Q: What does ML-r2SCAN give for the (001) facet of Pb₄Sn₂SbAsO₁₃ in C2, No. 5?
A: The surface formation energy is 0.91 J/m2.

Task: estimate the ML-r2SCAN+U result for MnNiFe₂Mo₂O₈ in C2/m, No. 12.
Answer: ΔE_f -1.75 eV atom⁻¹

Task: estimate the ML-r2SCAN result for Nb₄O₅N₃ in Cm, No. 8.
Answer: ΔE_f -2.15 eV atom⁻¹

Q: What does ML-r2SCAN+rVV10 give for the monoclinic As₂Te₃(001)/cubic SrN₂O₆(100) interface (remark: this method failed a lab check)?
A: The ideal work of separation (W_sep) is 0.15 J/m2.

Q: What does ML-r2SCAN with HSE06's shift give for amorphous Ge₁₂Hf₈₈ (remark: a learned potential made the glass; this method failed a lab check)?
A: The predicted E_g (Tauc) is 2.67 eV.

Task: estimate the ML-r2SCAN, from the Fermi surface result for BaLu₂Ir₉ in R-3m, No. 166.
Answer: mean plasma energy ħω_p 3.02 eV

Q: What does ML-r2SCAN give for ZrAg₄ in I4/m, No. 87?
A: The plasma frequency is 3.20 eV.

Q: What does ML-r2SCAN give for the (211) facet of TiIrP in F-43m, No. 216?
A: The surface formation energy is 2.13 J/m2.

Task: estimate the ML-r2SCAN with HSE06 band edges result for CaAu₅/6H-SiC(0001) (remark: this method failed a lab check).
Answer: n-type Schottky barrier height 1.31 eV

Q: What does ML-HSE06 give for amorphous Ga₅₅Ge₂₅In₂₀ (remark: a learned potential made the glass)?
A: The predicted gap without tail states is 1.77 eV.

Task: estimate the ML-HSE06 result for antisite tellurium on the cadmium sublattice in ordered Cd₀.₅Mg₀.₅Te in P-4m2, No. 115 (remark: further charges may be stable).
Answer: (0/+1) defect level above the top of the valence band 0.64 eV

Q: What does ML-r2SCAN with HSE06's shift give for amorphous Zn₀.₇₅Lu₀.₂Ge₀.₀₅O₁.₁₅ (remark: a learned potential made the glass; this method failed a lab check)?
A: The predicted E_g (Tauc) is 2.75 eV.